Output of a DFT surrogate for real and hypothetical materials (not simulated directly).

ML-HSE06 hybrid DFT run on Ca2Tm3As3TeS (space group Cm), Eu on Tm's site (remark: further charges may be stable; 4f levels left out) finished: (0/-) CTL above the VBM = 0.32 eV